Values estimated by a neural network for possibly hypothetical materials (not simulated directly)

According to ML-r2SCAN, Li7TaO6 (P31, #144) (at 300 kelvin) has a monoisotopic lattice thermal conductivity of 3.5 W/m·K. At the ML-r2SCAN level, Ca6N3ICl2 (P-1, #2) shows a direction-averaged phonon thermal conductivity of the isotopically pure crystal at 300 K from the Boltzmann transport equation with r2SCAN of 3.09 W/m·K. At the ML-r²SCAN+rVV10 level, Cu2MgSiTe3Se (Pmm2, #25) (at 300 kelvin) shows a monoisotopic lattice thermal conductivity of 5.1 W/m·K. At the ML-r²SCAN+U level, Y2BiSbS7 (Imma, #74) (at 300 kelvin) shows a monoisotopic lattice thermal conductivity of 1.99 W/m·K. According to ML-r2SCAN, Ga4GeO8 (C2/m, #12) has a direction-averaged phonon thermal conductivity of the isotopically pure crystal at 300 K from the Boltzmann transport equation with r2SCAN of 15.5 W/m·K. At the ML-r²SCAN+rVV10 level, Ca2SnS3 (P-3m1) (at 300 K) shows a monoisotopic lattice thermal conductivity of 2.22 W/m·K. At the ML-r2SCAN level, Na2Zr4O9 (Cmce, #64) shows a direction-averaged phonon thermal conductivity of the isotopically pure crystal at 300 K from the Boltzmann transport equation with r2SCAN of 2.70 W/m·K. According to ML-r²SCAN+rVV10, K5SnP3 (R3, #146) (temperature: 300) has a direction-averaged phonon thermal conductivity of the isotopically pure crystal at 300 K from the Boltzmann transport equation with r2SCAN of 0.66 W/m·K. At the ML-r2SCAN level, Cs2NaFeS3 (Cmme, #67) (at 300 kelvin) shows a monoisotopic lattice thermal conductivity of 0.94 W/m·K. According to ML-r2SCAN, ScBSe3 (P31m, #157) has a direction-averaged phonon thermal conductivity of the isotopically pure crystal at 300 K from the Boltzmann transport equation with r2SCAN of 9.9 W/m·K. According to ML-r²SCAN+rVV10, ordered LiAl0.25Ga0.75TeS (P21, #4) has a direction-averaged phonon thermal conductivity of the isotopically pure crystal at 300 K from the Boltzmann transport equation with r2SCAN of 4.9 W/m·K. At the ML-r2SCAN level, CsCa7Ti3AsO16 (P21/m) shows a direction-averaged phonon thermal conductivity of the isotopically pure crystal at 300 K from the Boltzmann transport equation with r2SCAN of 2.68 W/m·K. According to ML-r²SCAN+rVV10, Ca5In2As6 (Pbam, #55) has a direction-averaged phonon thermal conductivity of the isotopically pure crystal at 300 K from the Boltzmann transport equation with r2SCAN of 2.12 W/m·K. At the ML-r²SCAN+rVV10 level, Rh2HfO5 (C2/m, #12) (temperature: 300) shows a direction-averaged phonon thermal conductivity of the isotopically pure crystal at 300 K from the Boltzmann transport equation with r2SCAN of 14.5 W/m·K. At the ML-r2SCAN level, YS2 (C2/m) (temperature: 300) shows a direction-averaged phonon thermal conductivity of the isotopically pure crystal at 300 K from the Boltzmann transport equation with r2SCAN of 8.1 W/m·K. At the ML-r2SCAN level, CaHg2O2 (Cmc21, #36) (at 300 kelvin) shows a monoisotopic lattice thermal conductivity of 2.16 W/m·K. According to ML-r²SCAN+U, MgNi2Mn3O8 (Imm2, #44) (at 300 kelvin) has a monoisotopic lattice thermal conductivity of 16.3 W/m·K. According to ML-r2SCAN, Zn2SiF8 (C2/m) (at 300 K) has a monoisotopic lattice thermal conductivity of 3.8 W/m·K. At the ML-r2SCAN level, Ag3Sn4Ge4SbSeS11 (C2, #5) (at 300 kelvin) shows a monoisotopic lattice thermal conductivity of 0.54 W/m·K. At the ML-r²SCAN+rVV10 level, Sr2Ga2Te5 (Pna21, #33) (temperature: 300) shows a direction-averaged phonon thermal conductivity of the isotopically pure crystal at 300 K from the Boltzmann transport equation with r2SCAN of 0.61 W/m·K. At the ML-r2SCAN level, Cs4B6Sb11 (F23, #196) (temperature: 300) shows a direction-averaged phonon thermal conductivity of the isotopically pure crystal at 300 K from the Boltzmann transport equation with r2SCAN of 0.240 W/m·K. According to ML-r²SCAN+rVV10, Zn3Te2S (Cc, #9) (at 300 kelvin) has a monoisotopic lattice thermal conductivity of 11.0 W/m·K. According to ML-r2SCAN, CsRbTlAlS4 (C2, #5) (temperature: 300) has a direction-averaged phonon thermal conductivity of the isotopically pure crystal at 300 K from the Boltzmann transport equation with r2SCAN of 0.49 W/m·K. According to ML-r²SCAN+rVV10, CsBeCl3 (P-1, #2) (at 300 kelvin) has a monoisotopic lattice thermal conductivity of 0.56 W/m·K.